Estimates from a network trained on simulations for real and hypothetical materials:

[ML-r²SCAN] CaCoMnAl3 (space group P63mc): incompressibility = 79 GPa
[ML-r²SCAN] Y3FeCo9B2 (space group #44): E_form = -0.2 eV atom⁻¹
[ML-r2SCAN with HSE06's shift] a-Sr13.3Ti12.3Ta8.3Nb2.2O64 (remark: a learned potential made the glass; this method failed a lab check): predicted optical band gap Eg from the Tauc plot = 4.5 eV
[ML-r²SCAN] (102)-oriented Ba9Li20B3At2N15 surface (space group #81): surface energy σ = 0.6 J/m^2